Surrogate-model predictions

cubic LuRh2 (110)/tetragonal NbP (103) interface by ML-estimated r2SCAN+rVV10 → work of separation 3.83 J/m²
Fm-3m Al(111) on Pnma PdSi(011) by ML-estimated r2SCAN+rVV10 → work of separation 1.94 J/m²
orthorhombic YGe3 (010)/orthorhombic ZrGeTe4 (010) interface by ML-estimated r2SCAN+rVV10 (remark: this method failed a lab check: work of separation) → work of separation 1.48 J/m²
Zn(0001) on B-ended Ta2B(001) (CuAl2 structure) by ML-estimated r2SCAN+rVV10 (remark: this method has passed no lab check, and failed one on pairs that react) → work of separation 2.32 J/m²
cubic LaSn3 (111)/MAX-phase Zr2InN (0001) interface by ML-estimated r2SCAN+rVV10 → work of separation 3.34 J/m²
tetragonal Ba2Nb5O9 (001)/cubic AlAs (100) interface by ML-estimated r2SCAN+rVV10 (remark: this method failed a lab check: work of separation) → work of separation 1.73 J/m²
P63/mmc PtSn(10-10) on Pm-3m HfIr3(110) by ML-estimated r2SCAN+rVV10 → work of separation 3.66 J/m²
rhombohedral KPrTe2 (0001)/orthorhombic TlI (010) interface by ML-estimated r2SCAN+rVV10 → work of separation 0.3 J/m²
tetragonal FePt (101)/orthorhombic ZrSi (010) interface by ML-estimated r2SCAN+rVV10 → work of separation 3.47 J/m²
antifluorite Be2C (111)/ilmenite-type CaSnO3 (01-12) interface by ML-estimated r2SCAN+rVV10 → work of separation 1.62 J/m²
cubic MnS (100)/tetragonal Ca2ZnN2 (001) interface by ML-estimated r2SCAN+rVV10 → work of separation 1.42 J/m²
rhombohedral LiPb (11-20)/cubic MnS (100) interface by ML-estimated r2SCAN+rVV10 (remark: this method failed a lab check: work of separation) → work of separation 0.79 J/m²
fcc Au (100)/rhombohedral NaRhO2 (10-14) interface by ML-estimated r2SCAN+rVV10 (remark: this method failed a lab check: work of separation) → work of separation 1.27 J/m²
NbB (111)–K (110) interface by ML-estimated r2SCAN+rVV10 (remark: this method has passed no lab check, and failed one on pairs that react) → work of separation 0.98 J/m²
tetragonal TiSb2 (110)/hexagonal HfB2 (10-11) interface by ML-estimated r2SCAN+rVV10 → work of separation 2.39 J/m²
bcc Cs (110)/B2 TbMg (100) interface by ML-estimated r2SCAN+rVV10 → work of separation 0.56 J/m²
Pmmn Cu3Ge(001) on C2/c LaNbO4(010) by ML-estimated r2SCAN+rVV10 (remark: this method failed a lab check: work of separation) → work of separation 0.68 J/m²
LaGaO3 (100)–Cd (0001) interface by ML-estimated r2SCAN+rVV10 (remark: this method failed a lab check: a work of adhesion's change between two substrates) → work of separation 0.66 J/m²
I4/mcm Ni2B(101) on P4/mmm MnPd(001) by ML-estimated r2SCAN+rVV10 → work of separation 3.93 J/m²
I4/mmm WSi2(001) on R-3m SrNiF6(11-20) by ML-estimated r2SCAN+rVV10 (remark: this method failed a lab check: work of separation) → work of separation 3.78 J/m²
P-3m1 Ag2F(01-11) on F-43m AgI(110) by ML-estimated r2SCAN+rVV10 (remark: this method failed a lab check: work of separation) → work of separation 0.66 J/m²
cubic Fe (110)/hexagonal LaSeF (10-14) interface by ML-estimated r2SCAN+rVV10 (remark: this method failed a lab check: work of separation) → work of separation 1.6 J/m²
hexagonal WC (10-10)/olivine-type Ca2GeO4 (100) interface by ML-estimated r2SCAN+rVV10 (remark: this method failed a lab check: work of separation) → work of separation 0.62 J/m²
Fm-3m HfN(100) on Cmcm YSi(010) by ML-estimated r2SCAN+rVV10 → work of separation 1.34 J/m²
TiO2-terminated BaTiO3 (001)–Co (0001) interface by ML-estimated r2SCAN+rVV10 (remark: this method failed a lab check: a work of adhesion's change between two substrates) → work of separation 1.76 J/m²
α2-Ti3Al (20-21)/orthorhombic InVO4 (011) interface by ML-estimated r2SCAN+rVV10 (remark: this method failed a lab check: work of separation) → work of separation 3.28 J/m²
rhombohedral Bi2Te3 (0001)/tetragonal Cs2HgO2 (101) interface by ML-estimated r2SCAN+rVV10 → work of separation 0.2 J/m²
tetragonal Hf3Ge (110)/rhombohedral LaAlO3 (11-20) interface by ML-estimated r2SCAN+rVV10 (remark: this method failed a lab check: work of separation) → work of separation 2.3 J/m²
hexagonal C (0001)/face-centered cubic Ag (111) interface by ML-estimated r2SCAN+rVV10 → work of separation 0.5 J/m²
TiSi2 (021) [Cmcm]/InSe (0001) [P-6m2] interface by ML-estimated r2SCAN+rVV10 (remark: this method failed a lab check: work of separation) → work of separation 0.27 J/m²
P63/mmc AlTi4N3(0001) on P63/mmc Re(10-10) by ML-estimated r2SCAN+rVV10 → work of separation 5.37 J/m²
perovskite PrScO3 (100)/orthorhombic NiFe2O4 (100) [spinel (110)] interface by ML-estimated r2SCAN+rVV10 → work of separation 2.72 J/m²